## MgAg2SiSe4 (space group I-42m, tetragonal), temperature: 300
ML-r2SCAN results
r2SCAN-BTE orientationally averaged lattice thermal conductivity at 300 K in the isotopically pure limit: 0.72 W/(m·K)

## SnN2H4Cl2 (space group C2/m, monoclinic), temperature: 300 K
ML-r2SCAN+rVV10 results
isotopically pure lattice thermal conductivity: 4.4 W/(m·K)

## NaInS2 (space group R-3m), at 300 K
ML-r2SCAN results
isotopically pure lattice thermal conductivity: 3.05 W/(m·K)

## NaSbSe2 (space group P21/c, monoclinic), temperature: 300
ML-r2SCAN+rVV10 results
r2SCAN-BTE orientationally averaged lattice thermal conductivity at 300 K in the isotopically pure limit: 0.93 W/(m·K)

## CaLi4Sr4As4P2 (space group P-1, triclinic)
ML-r2SCAN results
r2SCAN-BTE orientationally averaged lattice thermal conductivity at 300 K in the isotopically pure limit: 2.29 W/(m·K)

## BiGdSr2O6 (space group P21/c, monoclinic)
ML-r2SCAN results
r2SCAN-BTE orientationally averaged lattice thermal conductivity at 300 K in the isotopically pure limit: 2.82 W/(m·K)

## HfRhAg3O5 (space group Cc, monoclinic), temperature: 300 K
ML-r2SCAN results
isotopically pure lattice thermal conductivity: 5.0 W/(m·K)

## AlInLi2Te4 (space group I-4, tetragonal), temperature: 300
ML-r2SCAN results
r2SCAN-BTE orientationally averaged lattice thermal conductivity at 300 K in the isotopically pure limit: 4.9 W/(m·K)

## In2Ba4Se2S5 (space group P4/mbm, tetragonal), temperature: 300 K
ML-r2SCAN+rVV10 results
isotopically pure lattice thermal conductivity: 1.30 W/(m·K)

## ZnAg2SiTe4 (space group I-4, tetragonal), temperature: 300
ML-r2SCAN results
r2SCAN-BTE orientationally averaged lattice thermal conductivity at 300 K in the isotopically pure limit: 1.16 W/(m·K)

## Al4Sc3LuO12 (space group Pmc21, orthorhombic), temperature: 300 K
ML-r2SCAN results
isotopically pure lattice thermal conductivity: 6.8 W/(m·K)

## CdPb2TeO6 (space group P21/c, monoclinic), temperature: 300 K
ML-r2SCAN+U results
isotopically pure lattice thermal conductivity: 1.19 W/(m·K)